Estimated by a model fitted to DFT

* orthorhombic TiSi(210) grown on tetragonal TaAs(001): surrogate r2SCAN+rVV10 work of separation (WoS) 4.08 J m⁻²
* bcc Cr(100) grown on γ-AgI(100): surrogate r2SCAN+rVV10 (remark: this method failed a lab check: work of separation) work of separation (WoS) 1.3 J m⁻²
* cubic LaNi₂(110) grown on hcp Os(0001): surrogate r2SCAN+rVV10 work of separation (WoS) 4 J m⁻²
* fcc Pd(100) grown on tetragonal PdHg(111): surrogate r2SCAN+rVV10 work of separation (WoS) 2.88 J m⁻²
* B2 TbMg(110) grown on L12 HfIr₃(111): surrogate r2SCAN+rVV10 work of separation (WoS) 3.57 J m⁻²
* cubic SrHg(100) grown on perovskite KMgH₃(100): surrogate r2SCAN+rVV10 (remark: this method failed a lab check: work of separation) work of separation (WoS) 0.5 J m⁻²
* Im-3m Ta(110) on Fm-3m Rh(111): surrogate r2SCAN+rVV10 work of separation (WoS) 5.93 J m⁻²
* hexagonal TaSi₂(0001) grown on cubic CaO(100): surrogate r2SCAN+rVV10 (remark: this method failed a lab check: work of separation) work of separation (WoS) 1.17 J m⁻²
* cubic ScAs(100) grown on tetragonal MgAs₄(100): surrogate r2SCAN+rVV10 (remark: this method failed a lab check: work of separation) work of separation (WoS) 0.72 J m⁻²
* tetragonal Ti₅Si₄(001) grown on bcc W(100): surrogate r2SCAN+rVV10 work of separation (WoS) 5.39 J m⁻²
* trigonal SrGeTeO₆(11-20) grown on tetragonal GeO₂(101): surrogate r2SCAN+rVV10 work of separation (WoS) 1.38 J m⁻²
* orthorhombic Cu₂GeTe₃(121) grown on tetragonal MgF₂(110): surrogate r2SCAN+rVV10 (remark: this method failed a lab check: work of separation) work of separation (WoS) 0.24 J m⁻²
* orthorhombic ScGe₂(021) grown on tetragonal BaO₂(001): surrogate r2SCAN+rVV10 (remark: this method failed a lab check: work of separation) work of separation (WoS) 1.03 J m⁻²
* hexagonal Zn(0001) grown on triclinic CaGe₂O₅(010): surrogate r2SCAN+rVV10 (remark: this method failed a lab check: work of separation) work of separation (WoS) 0.52 J m⁻²
* P-6m2 MoP(10-11) on R-3m SmSI(0001): surrogate r2SCAN+rVV10 (remark: this method failed a lab check: work of separation) work of separation (WoS) 0.61 J m⁻²
* monoclinic CuAl(001) grown on hexagonal MnSb(10-10): surrogate r2SCAN+rVV10 work of separation (WoS) 1.89 J m⁻²